These calculated values have been blurred a little, so none is exact

Crystal  System  Method  Pair binding energy for Mg_Hf²⁻ + V_O²⁺ -> (Mg_Hf-V_O)⁰ (> 0 is attractive) [eV]
ferroelectric orthorhombic HfO₂  vacancy–magnesium complex (VO–MgHf)  approximate HSE  2.22